Estimates, from a fitted model

Columns: ML-estimated Debye temperature [K]; ML-estimated total thermal conductivity [W/(cm K)]
Tc$_{3}$La$_{2}$Si$_{5}$: 380 0.057
GdNi$_{3}$C$_{0.1}$B$_{0.9}$: 350 0.17
Fe$_{0.8}$Ga$_{0.2}$ [No. 229]: 390 0.28
TePbSi: 150 0.066
Zn$_{2}$MgH$_{8}$N$_{2}$O$_{12}$: 360 0.013
Ru$_{0.9}$As$_{0.1}$S$_{1.97}$: 500 0.11
NiHfSi: 440 0.075
Cr$_{2}$V$_{2.4}$P$_{1.6}$ [No. 194]: 600 0.13
Ca2Cu3(AsO)2: 280 0.068
Ga4Se3: 250 0.016
Pt$_{3}$Zn$_{2}$Mg$_{3}$Dy$_{12}$: 200 0.019
OsNbHfC: 380 0.19
Cu$_{4}$In$_{8}$Gd: 240 0.28
MgNiC2: 540 0.20
FeSe$_{4}$: 220 0.022
La6Y2Mg23Ga: 290 0.064
GaMgAgSe$_{3}$ [No. 8]: 210 0.0079
Pr0.98Bi0.8019Zn0.0081Te1.21: 190 0.09
Ca$_{3.4}$Y$_{0.6}$Bi$_{3}$: 200 0.011
Mn2Ge: 360 0.070
DySiPt$_{3}$: 250 0.10
indium suboxide (In$_{2}$O): 220 0.14
Ca$_{2}$Sm$_{2}$O$_{5}$: 420 0.020
Bi$_{3}$Ba$_{4}$C$_{10}$: 200 0.09